At the ML-HSE06 level, Gd8Lu7VO24 (space group P-1) shows a high-frequency relative permittivity of 3.94.
At the ML-r2SCAN, quasi-harmonic to first order level, La2Al2Ge3 (lanthanum aluminum germanide) (space group C2/m) shows an average linear CTE at 300 K (r2SCAN) of 11.5 ×10⁻⁶ K⁻¹.
According to ML-r2SCAN, amorphous Si73Mg27 oxynitride with 7% N (remark: a learned potential made the glass) has a formation energy per atom of -2.75 eV/atom.
According to ML-r2SCAN+rVV10, one fluorine and one oxygen atom with their lattice sites swapped in C20H20F6O4PCr12 (space group P-1) (charge: 0) has a defect formation energy E_form of a closely spaced antisite pair of 1.10 eV.
According to ML-r2SCAN+rVV10, Ge2Hf6S5Sb2Se15 (space group P-1) (remark: without LO-TO splitting) has a highest phonon wavenumber at q = 0 (without LO–TO splitting) of 353 cm-1.
According to ML-r2SCAN+rVV10, Cs2Hg3Br8 (cesium mercury bromide) (space group C2/m) has a predicted VBM–CBM gap of 2.76 eV.
At the ML-r2SCAN level, amorphous Au51Hf45Sn4 oxide (remark: a learned potential made the glass) shows an ε_s of 17.6.
At the ML-r2SCAN level, V2C on InAlAs2(001) shows an interface energy E_int of 1.42 J m-2.
At the ML-HSE06 level, Y11TcF36 (yttrium technetium fluoride) (space group P1) shows a high-frequency relative permittivity of 2.47.
At the ML-r2SCAN level, the W-Rh compound W2Rh (space group Cmcm) shows a predicted VBM–CBM gap of 0.00 eV.
At the ML-r2SCAN+rVV10 level, the neutral Ra vacancy in RaSrMgP2 (radium strontium magnesium phosphide) (space group Cmc21) (at the Ra-rich extreme) shows a formation energy of 4.62 eV.
At the ML-r2SCAN level, a crystalline Nb3Ca/a-Al2O3 gate stack (remark: a learned potential made the glass) shows a work per unit area to separate the interface without relaxation of 3.37 J m-2.
According to ML-r2SCAN, the (20-1) face of Dy-Pt-Ga compound Dy3Pt8Ga3 (space group C2/m) has a work function φ of 4.28 eV.
According to ML-r2SCAN with HSE06 band edges, a film of LaS on Si (111) (remark: this method failed a lab check) has a barrier height Φ_Bn of 0.58 eV.
At the ML-r2SCAN level, BLi2NaO3 (space group P21/c) shows an α_V/3 at 300 K of 20.1 ×10⁻⁶ K⁻¹.
At the ML-r2SCAN level, MnCoIrSi (manganese cobalt iridium silicide) (space group F-43m) shows a formation enthalpy of -0.56 eV/atom.